A fitted model's guesses for real and hypothetical materials

We ran ML-r2SCAN+rVV10 on In3 La6 Lu1 N3 Y2 (space group Pmm2) and found that its dielectric loss factor ε″ at 633 nm wavelength is 18.5.
When Pd2InGa (space group P4/mmm) is calculated with ML-r²SCAN, the dielectric loss factor ε″ at 633 nm wavelength is 10.9.
We ran ML-r²SCAN on Cu1 Ta1 Y1 (space group P-42_1m) and found that its dielectric loss factor ε″ at 633 nm wavelength is 19.9.
When Ga3 In1 Zr4 (space group Pmmm) is calculated with ML-r²SCAN, the dielectric loss factor ε″ at 633 nm wavelength is 15.8.
We ran ML-r²SCAN on Mg2 Rh1 Zn6 (space group Cm) and found that its dielectric loss factor ε″ at 633 nm wavelength is 23.7.
We ran ML-r²SCAN on Al6 Ca2 Pt1 (space group P-3m1) and found that its dielectric loss factor ε″ at 633 nm wavelength is 20.0.
We ran ML-r2SCAN+rVV10 on Hg3 Li3 Sn1 (space group R3m) and found that its dielectric loss factor ε″ at 633 nm wavelength is 18.5.
We ran ML-r2SCAN+rVV10 on Sr2InPN (space group P21/m) and found that its dielectric loss factor ε″ at 633 nm wavelength is 4.2.
When Nd3 Sr1 V1 (space group Pm-3m) is calculated with ML-r2SCAN+rVV10, the dielectric loss factor ε″ at 633 nm wavelength is 18.7.
When Mg3 N2 Sr1 (space group P6/mmm) is calculated with ML-r²SCAN, the dielectric loss factor ε″ at 633 nm wavelength is 2.6.
When B6 Ca3 Pd22 Pt5 Sb2 Sr6 (space group P-43m) is calculated with ML-r²SCAN, the dielectric loss factor ε″ at 633 nm wavelength is 15.8.
We ran ML-r²SCAN on La2 S8 Sc1 Zn4 (space group C2/m) and found that its dielectric loss factor ε″ at 633 nm wavelength is 1.0.
We ran ML-r²SCAN on LaZr2Ni2As2P2 (space group Cmmm) and found that its dielectric loss factor ε″ at 633 nm wavelength is 17.0.
When Al1 Au1 Rh1 (space group I4mm) is calculated with ML-r²SCAN, the dielectric loss factor ε″ at 633 nm wavelength is 15.8.
When Bi1 Cu2 Mg3 (space group C2/m) is calculated with ML-r²SCAN, the dielectric loss factor ε″ at 633 nm wavelength is 26.3.
When Ag1 Ga21 La2 Pd1 Sn3 (space group P2_1/m) is calculated with ML-r²SCAN, the dielectric loss factor ε″ at 633 nm wavelength is 32.8.
When Sc2FeRh (space group P4/mmm) is calculated with ML-r²SCAN, the dielectric loss factor ε″ at 633 nm wavelength is 13.8.
We ran ML-r²SCAN on Mg2 P2 Y1 (space group I4/mmm) and found that its dielectric loss factor ε″ at 633 nm wavelength is 5.8.
When In8Zn3Ga2 (space group Cmmm) is calculated with ML-r²SCAN, the dielectric loss factor ε″ at 633 nm wavelength is 21.9.
We ran ML-r²SCAN on Al2 Ge2 Sn1 (space group Cmmm) and found that its dielectric loss factor ε″ at 633 nm wavelength is 29.4.
We ran ML-r²SCAN on As1 Na2 Sr2 (space group I4mm) and found that its dielectric loss factor ε″ at 633 nm wavelength is 5.5.
We ran ML-r²SCAN on Ca1 Cu1 In4 (space group Cmcm) and found that its dielectric loss factor ε″ at 633 nm wavelength is 25.9.
When Ba3 Ni2 Si3 (space group Cmcm) is calculated with ML-r²SCAN, the dielectric loss factor ε″ at 633 nm wavelength is 11.1.
When Co2 Cu1 Mn1 Pd5 Pt1 Sc6 (space group Cmmm) is calculated with ML-r²SCAN, the dielectric loss factor ε″ at 633 nm wavelength is 15.6.
We ran ML-r²SCAN on Au1 C1 Nb2 (space group R-3m) and found that its dielectric loss factor ε″ at 633 nm wavelength is 20.5.
When Ni2TaY (space group Fm-3m) is calculated with ML-r²SCAN, the dielectric loss factor ε″ at 633 nm wavelength is 15.3.
We ran ML-r²SCAN on Te3Co2AuAl3 (space group P-62m) and found that its dielectric loss factor ε″ at 633 nm wavelength is 16.3.
We ran ML-r²SCAN on PtPdAuZn (space group F-43m) and found that its dielectric loss factor ε″ at 633 nm wavelength is 18.3.
When Ba3 Cu9 Fe7 Ge3 (space group P4_2/m) is calculated with ML-r²SCAN, the dielectric loss factor ε″ at 633 nm wavelength is 18.1.
We ran ML-r²SCAN on Ir2 Ru1 Zr3 (space group Cmmm) and found that its dielectric loss factor ε″ at 633 nm wavelength is 17.7.
When Cu5 Ge1 La3 (space group Imma) is calculated with ML-r²SCAN, the dielectric loss factor ε″ at 633 nm wavelength is 16.5.
When Al3 Ge2 La3 Re1 (space group P-62m) is calculated with ML-r²SCAN, the dielectric loss factor ε″ at 633 nm wavelength is 21.3.